Machine-learning estimates (not calculations)

1. antimony telluride (0001) [R-3m]/ruthenium ditelluride (110) [Pa-3] interface, coincidence cell 2: ML-r2SCAN+rVV10 with HSE06 band edges valence band offset of the film with respect to the substrate 0.6 eV
2. Fm-3m Rb2O(110) on P31c Si3N4(10-10): ML-r2SCAN+rVV10 with HSE06 band edges valence band offset of the film with respect to the substrate 0.8 eV
3. strontium fluoride (110) [Fm-3m]/BaMg₂Sb₂(10-11) [P-3m1] interface: ML-r2SCAN+rVV10 with HSE06 band edges valence band offset of the film with respect to the substrate -6.4 eV
4. Fm-3m LiI(100) on I-4 Cu2ZnGeTe4(001): ML-r2SCAN+rVV10 with HSE06 band edges valence band offset of the film with respect to the substrate -1.6 eV